Crystal, Functional, Remark, Barrier height ΦBn [eV]
ScCu2Ga on CdS(0001), ML-r2SCAN with HSE06 band edges, this method failed a lab check, -0.34
TaV2 on CdS(000-1), ML-r2SCAN with HSE06 band edges, this method failed a lab check, 0.42
LaS on AlN(10-10), ML-r2SCAN with HSE06 band edges, this method failed a lab check, 2.06
ZrPt3 deposited on InP(110), ML-r2SCAN with HSE06 band edges, this method failed a lab check, 0.33
CaSi deposited on ZnO(000-1), ML-r2SCAN with HSE06 band edges, this method failed a lab check, -0.05
Mo2C deposited on InP(100), ML-r2SCAN with HSE06 band edges, this method failed a lab check, 0.31
TiC deposited on SiGe(100), ML-r2SCAN with HSE06 band edges, this method failed a lab check, 0.53
TiAl2 on F-terminated diamond(110), ML-r2SCAN with HSE06 band edges, this method failed a lab check, 0.94
MoAl5 deposited on c-BN(001), ML-r2SCAN with HSE06 band edges, this method failed a lab check, 2.85
TiFe2 on InP(001), ML-r2SCAN with HSE06 band edges, this method failed a lab check, 0.30
PdH deposited on AlN(0001), ML-r2SCAN with HSE06 band edges, this method failed a lab check, 3.12
TaPt3 deposited on AlP(001), ML-r2SCAN with HSE06 band edges, this method failed a lab check, 0.78
RuO2 on ZnTe(001), ML-r2SCAN with HSE06 band edges, this method failed a lab check, 1.76
Pt2Ga3 deposited on CdSe(0001), ML-r2SCAN with HSE06 band edges, this method failed a lab check, -0.03
"PtAl2 deposited on Si(110), with Er segregation", ML-r2SCAN with HSE06 band edges, this method failed a lab check; 4f levels left out, 0.55
Ta2Si deposited on AlN(000-1), ML-r2SCAN with HSE06 band edges, this method failed a lab check, 2.35